Neural-network predictions for possibly hypothetical materials (not calculations):

Calculations on amorphous silicon yttrium aluminum oxide (Si$_{0.63}$Y$_{0.29}$Al$_{0.08}$O$_{1.815}$) with ML-r2SCAN+rVV10 (remark: a learned potential made the glass) yield a formation energy of -3.25 eV/atom.

Calculations on amorphous W70N8Si17H5 at 2.370 g/cm³ with ML-r2SCAN+rVV10 (remark: a learned potential made the glass) yield a formation energy of 0.33 eV/atom.

With ML-r2SCAN+rVV10, we obtain for a-Zr-K-La-O (cation ratio Zr:K:La = 78:14:8) (remark: a learned potential made the glass) a formation energy of -3.58 eV/atom.

Calculations on amorphous niobium aluminum yttrium oxide (Nb$_{0.61}$Al$_{0.26}$Y$_{0.13}$O$_{2.11}$) with ML-r2SCAN+rVV10 (remark: a learned potential made the glass) yield a formation energy of -3.06 eV/atom.

With ML-r2SCAN meta-GGA, we obtain for Fe-Co-B-Ta amorphous alloy (15 at.% Co, 11 at.% B and 9 at.% Ta, balance Fe) (remark: a learned potential made the glass) a formation energy of 0.06 eV/atom.

Calculations on amorphous Ta73N27 with ML-r2SCAN meta-GGA (remark: a learned potential made the glass) yield a formation energy of -0.46 eV/atom.

Calculations on amorphous indium aluminum silicon tin oxide (In$_{0.38}$Al$_{0.3}$Si$_{0.26}$Sn$_{0.06}$O$_{1.66}$) with ML-r2SCAN+rVV10 (remark: a learned potential made the glass) yield a formation energy of -2.51 eV/atom.

With ML-r2SCAN+rVV10, we obtain for a-In$_{2}$S$_{3}$ (remark: a learned potential made the glass) a formation energy of -0.67 eV/atom.

Calculations on amorphous Cu77Ga19Si4 oxide with ML-r2SCAN+rVV10 (remark: a learned potential made the glass) yield a formation energy of -1.41 eV/atom.

With ML-r2SCAN meta-GGA, we obtain for Zr-W amorphous alloy (36 at.% W, balance Zr) (remark: a learned potential made the glass) a formation energy of 0.23 eV/atom.

Calculations on a-Te-Ge-As-Si (25 at.% Ge, 21 at.% As and 10 at.% Si, balance Te) with ML-r2SCAN+rVV10 (remark: a learned potential made the glass) yield a formation energy of 0.06 eV/atom.

With ML-r2SCAN+rVV10, we obtain for a-Se-Sb-Ag (17 at.% Sb and 14 at.% Ag, balance Se) (remark: a learned potential made the glass) a formation energy of -0.03 eV/atom.

With ML-r2SCAN+rVV10, we obtain for amorphous zirconium aluminum oxide (Zr$_{0.59}$Al$_{0.41}$O$_{1.795}$) (remark: a learned potential made the glass) a formation energy of -3.49 eV/atom.

With ML-r2SCAN+rVV10, we obtain for amorphous indium silicon germanium oxide (In$_{0.74}$Si$_{0.22}$Ge$_{0.04}$O$_{1.63}$) (remark: a learned potential made the glass) a formation energy of -2.07 eV/atom.

Calculations on a-C-N-B (19 at.% N and 15 at.% B, balance C, mass density 3.048 g cm⁻³) with ML-r2SCAN+rVV10 (remark: a learned potential made the glass) yield a formation energy of 0.23 eV/atom.

With ML-r2SCAN meta-GGA, we obtain for Fe-Nb-Ta amorphous alloy (27 at.% Nb and 19 at.% Ta, balance Fe) (remark: a learned potential made the glass) a formation energy of 0.17 eV/atom.

With ML-r2SCAN+rVV10, we obtain for a-Ge-S-Te-Ag (29 at.% S, 23 at.% Te and 11 at.% Ag, balance Ge) (remark: a learned potential made the glass) a formation energy of -0.07 eV/atom.

With ML-r2SCAN meta-GGA, we obtain for amorphous Y53N42Ti5 (remark: a learned potential made the glass) a formation energy of -1.41 eV/atom.

With ML-r2SCAN+rVV10, we obtain for a-Se-Sb-Ge (31 at.% Sb and 16 at.% Ge, balance Se) (remark: a learned potential made the glass) a formation energy of -0.13 eV/atom.

Calculations on amorphous Cu61N33Si6 with ML-r2SCAN meta-GGA (remark: a learned potential made the glass) yield a formation energy of 0.32 eV/atom.

Calculations on amorphous tantalum yttrium hafnium oxide (Ta$_{0.56}$Y$_{0.23}$Hf$_{0.21}$O$_{2.165}$) with ML-r2SCAN+rVV10 (remark: a learned potential made the glass) yield a formation energy of -3.37 eV/atom.

With ML-r2SCAN+rVV10, we obtain for a-Se-Te-Mg (15 at.% Te and 5 at.% Mg, balance Se) (remark: a learned potential made the glass) a formation energy of 0.02 eV/atom.

Calculations on Co-B-Zr amorphous alloy (18 at.% B and 6 at.% Zr, balance Co) with ML-r2SCAN meta-GGA (remark: a learned potential made the glass) yield a formation energy of -0.01 eV/atom.

Calculations on a-Se-Te-Ge (25 at.% Te and 15 at.% Ge, balance Se) with ML-r2SCAN+rVV10 (remark: a learned potential made the glass) yield a formation energy of -0.03 eV/atom.

Calculations on amorphous silicon yttrium aluminum oxide (Si$_{0.49}$Y$_{0.33}$Al$_{0.18}$O$_{1.745}$) with ML-r2SCAN+rVV10 (remark: a learned potential made the glass) yield a formation energy of -3.32 eV/atom.

Calculations on amorphous aluminum silicon boron magnesium oxide (Al$_{0.27}$Si$_{0.26}$B$_{0.24}$Mg$_{0.23}$O$_{1.515}$) with ML-r2SCAN+rVV10 (remark: a learned potential made the glass) yield a formation energy of -2.93 eV/atom.

Calculations on amorphous Hf75Al18Pb7 oxynitride with 74% N with ML-r2SCAN+rVV10 (remark: a learned potential made the glass) yield a formation energy of -2.10 eV/atom.

Calculations on amorphous Co50Fe27Ta23 with ML-r2SCAN meta-GGA (remark: a learned potential made the glass) yield a formation energy of 0.06 eV/atom.

With ML-r2SCAN+rVV10, we obtain for a-W-Hf-O (cation ratio W:Hf = 84:16) (remark: a learned potential made the glass) a formation energy of -2.42 eV/atom.

Calculations on a-Si-Ge-Al-O (cation ratio Si:Ge:Al = 91:7:2) with ML-r2SCAN+rVV10 (remark: a learned potential made the glass) yield a formation energy of -2.88 eV/atom.

Calculations on a-Se-As-Si-Ge (28 at.% As, 15 at.% Si and 11 at.% Ge, balance Se) with ML-r2SCAN+rVV10 (remark: a learned potential made the glass) yield a formation energy of -0.17 eV/atom.

Calculations on a-Ge-Bi-Se (43 at.% Bi and 6 at.% Se, balance Ge) with ML-r2SCAN+rVV10 (remark: a learned potential made the glass) yield a formation energy of 0.11 eV/atom.